Q: What does ML-DFT (r2SCAN) give for tetragonal LaAu2Sc in I4/mmm?
A: The plasma frequency is 4.42 eV.

Q: What does ML-HSE06 + SOC give for In0.625Ga0.375P0.4375Sb0.5625/In0.5625Ga0.4375As0.5Sb0.5 on GaSb(001) (remark: this method failed a lab check)?
A: The conduction band discontinuity ΔE_c (positive if higher in In0.5625Ga0.4375As0.5Sb0.5) is -0.19 eV.

Q: What does ML-r2SCAN+rVV10 with HSE06 band edges give for Co(0001) on zircon-type HfSiO4(100)?
A: The E_c − E_F at the interface is 2.77 eV.

Task: estimate the ML-DFT (r2SCAN) result for trigonal CaMgGaSiAs in P3m1.
Answer: G 42.4 GPa

Task: estimate the ML-r2SCAN+rVV10 result for tetragonal Ru2TaGe in I4/mmm.
Answer: formation energy per atom -0.40 eV atom⁻¹

Task: estimate the ML-r2SCAN+rVV10 result for Li3US4 in I4/mmm (temperature: 300).
Answer: directionally averaged lattice thermal conductivity κ_l at 300 K for a monoisotopic composition (Peierls–Boltzmann equation, r2SCAN) 3.3 W/(m K)

Task: estimate the ML-DFT-PBEsol result for tetragonal TaNb2O6 in P4_2/mnm.
Answer: B_0 247 GPa

Task: estimate the ML-hybrid DFT (HSE06) result for Cd4Ga6O13 in I-43m.
Answer: estimated band gap 3.15 eV